Machine-learning estimates, not calculations

wurtzite ZnO (P63mc), Se on O's site next to Te on O's site by ML-estimated HSE06 (remark: shallow levels aren't counted) => trap level Et − Ev (+2/+1) 0.57 eV
m-hafnium oxide, complex formed by the N interstitial and Hf-site Ca by ML-HSE06 (remark: shallow levels aren't counted) => trap level Et − Ev (-1/-3) 3.22 eV
monoclinic ZrO2 (P21/c), As on Zr's site next to N on O's site by ML-estimated HSE06 (remark: shallow levels aren't counted) => trap level Et − Ev (+4/+2) 1.72 eV
alpha-quartz SiO2 (P3221), Ge on Si's site next to interstitial Cu by surrogate HSE06 (remark: shallow levels aren't counted) => trap level Et − Ev (+2/+1) 1.32 eV